Estimates for ideal, clean interfaces

cubic Ge (100) on monoclinic NdS2 (100) was studied in ML-r2SCAN+rVV10, where its work of separation W_sep equals 1.08 J m-2.

P42/mnm MgH2(110) on Fdd2 Ba3P4(010) was studied in ML-r2SCAN+rVV10, where its work of separation W_sep equals 0.57 J m-2.